| compound | space group | system | method | remark | result |
|---|---|---|---|---|---|
| amorphous Y0.52Si0.29Al0.19O1.41N0.157 | - | - | an ML model of a learned potential | - | specific mass 4.13 g/cm3 |
| B1 Ir3 Mg3 Ni2 | P-62m | - | ML-r²SCAN | - | formation energy per atom -0.29 eV atom⁻¹ |
| Hg3 Mg1 O5 Pb1 | Pmn21 | - | ML-HSE06 | - | predicted electronic band gap 2.42 eV |
| junction between LaScO3 and SrSnO3, pseudomorphic on K0.5Ag0.5NbO3(001) | - | - | an ML model of a dielectric-dependent hybrid + SOC | this method failed a lab check | valence-band offset (LaScO3 minus SrSnO3) 0.77 eV |
| Fm-3m MnSe(100) on P3121 Te(10-10) | - | - | ML-r²SCAN+rVV10 | this method failed a lab check | work per unit area to separate the interface into two free surfaces 0.40 J m⁻² |
| ZnO(10-10) with a HfSn overlayer | - | - | ML-r²SCAN with HSE06 band edges | this method failed a lab check | electron barrier height -0.35 eV |
| lithium lanthanum double tungstate | C2/m | migration of the Li interstitial, ion charge: 1, path: the easiest | ML-HSE06 on a learned potential's paths | - | migration barrier Em 0.47 eV |
| NiAl(110) on a MoN(10−10) substrate | - | - | ML-r²SCAN+rVV10 | this method failed a lab check | reversible work per unit area to separate the interface into two free surfaces 2.35 J m⁻² |
| Fm-3m Au(111) on P-31m CdAs2O6(10-10), fit 2 | - | - | ML-r²SCAN+rVV10 | this method failed a lab check | work per unit area to separate the interface into two free surfaces 0.65 J m⁻² |
| SrPtAu4 | P-6m2 | - | ML-r²SCAN | - | ωp 4.99 eV |
| InAs0.5P0.5/InAs0.125P0.875 on InP(001) | - | - | ML-HSE06 + SOC | this method failed a lab check | valence-band offset (InAs0.5P0.5 minus InAs0.125P0.875) 0.23 eV |
| ordered YTe0.8Se0.2 | I4/m | - | ML-r²SCAN+rVV10 | - | formation energy per atom -1.64 eV atom⁻¹ |
| Ga(010) on a SnO2-ended BaSnO3(001) substrate | - | - | ML-r²SCAN+rVV10 | this method failed a lab check | reversible work per unit area to separate the interface into two free surfaces 1.51 J m⁻² |
| LaAsTe(001) covered by Bi(0001) | - | - | ML-r²SCAN+rVV10 with HSE06 band edges | this method failed a lab check | electron barrier height 0.14 eV |
| GaAs(001) with a Mo5Si3 overlayer | - | - | ML-r²SCAN with HSE06 band edges | this method failed a lab check | electron barrier height 0.67 eV |
| TaO(PO4) | Pnma | - | ML-r²SCAN | - | formation energy per atom -2.82 eV atom⁻¹ |
| Ti17Be7Si2Ge2 | P-3 | neutral Be vacancy, Be-rich | ML-r²SCAN | - | defect formation energy 1.77 eV |
| Ba2 Nd1 O6 Pa1 | Fm-3m | - | ML-HSE06 | 4f levels left out | predicted electronic band gap 5.31 eV |
| Nb19 Si5(1 2 0) | P4/m | - | ML-r²SCAN | - | electron work function 3.84 eV |
| Bi3 Mn1 Pd12(4 1 1) | Im-3m | - | ML-r²SCAN | - | γ_surf 1.26 J m⁻² |
| ordered K0.5Li1.5Te | C2/m | - | ML-r²SCAN+rVV10 | - | average electron effective mass 0.40 m_e |
| Be1 Cd1 Hg2 Te4(0 0 1) | I-42m | from the bulk band edges | ML-r²SCAN+rVV10 | - | IP 5.02 eV |
| CrB(010) deposited on SrNb4O6(001) | - | - | ML-r²SCAN+rVV10 | this method failed a lab check | work per unit area to separate the interface into two free surfaces 2.72 J m⁻² |
| Al15 Au1 P8 Sb8 | P-62m | - | ML-r²SCAN+rVV10 | - | formation energy per atom -0.35 eV atom⁻¹ |